Properties predicted by machine learning for known or invented materials (not first-principles results).

crystal & method & electron barrier [eV] \\
\hline
Mo(110) on BaO-ended BaTiO3(001) (cubic perovskite structure) & ML-r²SCAN+rVV10 with HSE06 band edges & 0.58 \\
Co(0001) on Cu2O(111) (cuprite structure) & ML-r²SCAN+rVV10 with HSE06 band edges & 0.94 \\
Os (0001) bonded to M′-fergusonite-type YTaO4 (010) & ML-r²SCAN+rVV10 with HSE06 band edges & 1.35 \\
Rh (001) bonded to lithium metasilicate-type Li2SiO3 (100) & ML-r²SCAN+rVV10 with HSE06 band edges & 3.35 \\
Ag (001) bonded to antifluorite-type Li2O (111) & ML-r²SCAN+rVV10 with HSE06 band edges & 4.77 \\
Ag(001) on K-ended KMgF3(001) (cubic perovskite structure) & ML-r²SCAN+rVV10 with HSE06 band edges & 5.30 \\
Fe(110) on YPO4(100) (zircon structure) & ML-r²SCAN+rVV10 with HSE06 band edges & 3.46 \\
Al (111) bonded to pseudobrookite-type Ta3N5 (110) & ML-r²SCAN+rVV10 with HSE06 band edges & 0.25 \\